{"compound": "tetragonal Ba4Ga3Ge", "space_group": "P4/m, No. 83", "method": "ML-DFT (r2SCAN)", "shear modulus [GPa]": 15.4}